Machine-learning estimates, not calculations

NbIr (101) on a SnS2 (0001) substrate | surrogate r2SCAN+rVV10 (remark: this method failed a lab check: work of separation) | work of separation: 2.51 J/m²
Hf2Si (101) on a RbHoO2 (10-14) substrate | surrogate r2SCAN+rVV10 (remark: this method failed a lab check: work of separation) | work of separation: 1.49 J/m²
AuSn (10-11) on a TiRe (100) substrate | surrogate r2SCAN+rVV10 | work of separation: 3.71 J/m²
MoB2 (01-12) on a MgCl2 (0001) substrate | surrogate r2SCAN+rVV10 (remark: this method failed a lab check: work of separation) | work of separation: 0.55 J/m²
Pmmn Cu3Al(021) on Fm-3m AcH2(111) | surrogate r2SCAN+rVV10 | work of separation: 1.73 J/m²
RhSi (110) on a NaLuS2 (10-14) substrate | surrogate r2SCAN+rVV10 (remark: this method failed a lab check: work of separation) | work of separation: 0.75 J/m²
P-3m1 La2O2Se(01-11) on Pm-3m SrTiO3(110) | surrogate r2SCAN+rVV10 | work of separation: 1.21 J/m²
P63/mmc Ti2GaN(0001) on F-43m GaP(100) | surrogate r2SCAN+rVV10 (remark: this method failed a lab check: work of separation) | work of separation: 3.45 J/m²
Sb (0001) on a Pd13Te3 (111) substrate | surrogate r2SCAN+rVV10 | work of separation: 1.94 J/m²
TiGe2 (001) on a SrPd2 (111) substrate | surrogate r2SCAN+rVV10 | work of separation: 2.11 J/m²
tetragonal MoO2 (100) on a Cu3Au (110) substrate | surrogate r2SCAN+rVV10 | work of separation: 1.29 J/m²
Fe3O4 (111) on a Na (100) substrate | surrogate r2SCAN+rVV10 | work of separation: 1.68 J/m²